# Estimates from a network trained on simulations (not simulated directly)

1. Nb1 Pd1 Sn1 Zn1 (F-43m): ML-r2SCAN Im ε_inter at ħω = 1.25 eV 19.7
2. Cu1 Lu1 Rh1 Sc1 (F-43m): ML-r2SCAN Im ε_inter at ħω = 1.25 eV 10.5
3. Ga2 La1 Pd5 (Immm): ML-r2SCAN Im ε_inter at ħω = 1.25 eV 28.3
4. ZrZnIn2 (I4/mmm): ML-r2SCAN Im ε_inter at ħω = 1.25 eV 21.6
5. Cu1 Na3 (Cmmm): ML-r2SCAN Im ε_inter at ħω = 1.25 eV 9.9
6. Ba5Zn5Bi (P-6m2): ML-r2SCAN Im ε_inter at ħω = 1.25 eV 24.3
7. Ag1 Y4 Zr2 (R-3m): ML-r2SCAN Im ε_inter at ħω = 1.25 eV 31.6
8. Rh6PdSi2 (C2/m): ML-r2SCAN Im ε_inter at ħω = 1.25 eV 49.5
9. Mo2Ta2VB6 (Cmmm): ML-r2SCAN Im ε_inter at ħω = 1.25 eV 31.9
10. Pd1 Sn6 Sr2 (Amm2): ML-r2SCAN Im ε_inter at ħω = 1.25 eV 21.9
11. Al5 Ba2 Cu5 (Pmmm): ML-r2SCAN Im ε_inter at ħω = 1.25 eV 22.1
12. AuGaCu2 (R-3m): ML-r2SCAN Im ε_inter at ħω = 1.25 eV 17.8
13. Ga2 Sc1 (Fm-3m): ML-r2SCAN Im ε_inter at ħω = 1.25 eV 25.5
14. Mn2 Nb3 Rh1 (P4/mmm): ML-r2SCAN Im ε_inter at ħω = 1.25 eV 40.6
15. HfAl (Cmcm): ML-r2SCAN Im ε_inter at ħω = 1.25 eV 18.6
16. Ac1 Ga2 In1 Nb1 Pt3 (R3m): ML-r2SCAN Im ε_inter at ħω = 1.25 eV 21.0
17. Al4 Ga1 Ni1 (C2/m): ML-r2SCAN Im ε_inter at ħω = 1.25 eV 42.3
18. Ag1 Cr1 Y2 (P4/mmm): ML-r2SCAN Im ε_inter at ħω = 1.25 eV 20.4
19. Ag1 Au1 Bi1 Ca1 (F-43m): ML-r2SCAN Im ε_inter at ħω = 1.25 eV 26.9
20. Ti6AlInHg4B6 (P4/nmm): ML-r2SCAN Im ε_inter at ħω = 1.25 eV 31.2
21. Hf1 Ir8 Ni8 Zr7 (P6_3/mmc): ML-r2SCAN Im ε_inter at ħω = 1.25 eV 36.1
22. Cr1 In1 (Pmma): ML-r2SCAN Im ε_inter at ħω = 1.25 eV 28.8
23. Mn9Co7 (Pm-3m): ML-r2SCAN Im ε_inter at ħω = 1.25 eV 21.8
24. AlSn2PdAu2 (Pm-3m): ML-r2SCAN Im ε_inter at ħω = 1.25 eV 22.4